Estimated by a model fitted to DFT

[surrogate r2SCAN+rVV10] Zn(0001) on MgCO3(10−14) (calcite structure) (remark: this method failed a lab check: a work of adhesion's change between two substrates): interfacial cleavage energy = 0.34 J/m²
[surrogate r2SCAN+rVV10] Pm-3m VTc(111) on P-3m1 MgO2H2(0001) (remark: this method failed a lab check: work of separation): work of separation (WoS) = 0.9 J/m²
[surrogate r2SCAN+rVV10] tetragonal RuO2(100) with an orthorhombic AuSn4(010) overlayer: work of separation (WoS) = 1.25 J/m²
[surrogate r2SCAN+rVV10] tetragonal Mo2N(001) with a hexagonal Ti3Al(0001) overlayer: work of separation (WoS) = 4.1 J/m²
[surrogate r2SCAN+rVV10] cubic CoGa(110) with a cubic Ir3Ge7(110) overlayer: work of separation (WoS) = 2.77 J/m²
[surrogate r2SCAN+rVV10] TiN(001)/TiSi2(010) (C49 type) (remark: this method has passed no lab check, and failed one on pairs that react): interfacial cleavage energy = 2 J/m²
[surrogate r2SCAN+rVV10] tetragonal TiAlN2(110) [rock salt (100)] with a W(100) [Im-3m] overlayer: work of separation (WoS) = 3.31 J/m²
[surrogate r2SCAN+rVV10] hexagonal BaAg5(0001) with a cubic Na(100) overlayer: work of separation (WoS) = 1.14 J/m²
[surrogate r2SCAN+rVV10] P63/mmc Li3As(10-10) on Pnma BaSi2O5(100): work of separation (WoS) = 0.71 J/m²
[surrogate r2SCAN+rVV10] orthorhombic NiSi(001) with a hexagonal TaGe2(10-10) overlayer: work of separation (WoS) = 3.25 J/m²
[surrogate r2SCAN+rVV10] tetragonal CuGaSe2(103) with a tetragonal TiAl(001) overlayer (remark: this method failed a lab check: work of separation): work of separation (WoS) = 3.32 J/m²
[surrogate r2SCAN+rVV10] tetragonal VNi3(001) with a hexagonal WN(10-10) overlayer: work of separation (WoS) = 3.26 J/m²
[surrogate r2SCAN+rVV10] rhombohedral RbLuSe2(10-14) with a trigonal Ag2F(01-11) overlayer (remark: this method failed a lab check: work of separation): work of separation (WoS) = 0.94 J/m²
[surrogate r2SCAN+rVV10] cubic MgPd(111) with a tetragonal NbIr(100) overlayer: work of separation (WoS) = 3.84 J/m²
[surrogate r2SCAN+rVV10] rhombohedral AlF3(0001) with a hexagonal Na3P(10-10) overlayer: work of separation (WoS) = 0.79 J/m²
[surrogate r2SCAN+rVV10] cubic TiN(100) with a cubic Ag(110) overlayer: work of separation (WoS) = 1.28 J/m²
[surrogate r2SCAN+rVV10] rhombohedral PtTe(0001) with a tetragonal Nb3Si2(100) overlayer: work of separation (WoS) = 2.07 J/m²
[surrogate r2SCAN+rVV10] hexagonal AuSn(10-11) with a tetragonal YSi2(103) overlayer: work of separation (WoS) = 1.54 J/m²
[surrogate r2SCAN+rVV10] cubic Mg3NF3(100) with a tetragonal NbGa3(001) overlayer (remark: this method failed a lab check: work of separation): work of separation (WoS) = 0.75 J/m²
[surrogate r2SCAN+rVV10] rhombohedral GeTe(11-20) with a rhombohedral RbHoSe2(10-14) overlayer: work of separation (WoS) = 0.46 J/m²
[surrogate r2SCAN+rVV10] P63/mmc Ta2AlC(0001) on Imm2 Cu2GeTe3(101): work of separation (WoS) = 3.06 J/m²
[surrogate r2SCAN+rVV10] Fe(110)/β-YF3-structured YF3(001) (remark: this method failed a lab check: a work of adhesion's change between two substrates): interfacial cleavage energy = 0.92 J/m²
[surrogate r2SCAN+rVV10] P63/m Nb3Se4(10-10) on P4/nmm HfSiS(001): work of separation (WoS) = 1.04 J/m²
[surrogate r2SCAN+rVV10] tetragonal HfSiO4(100) with a cubic TiTc(110) overlayer (remark: this method failed a lab check: work of separation): work of separation (WoS) = 1.4 J/m²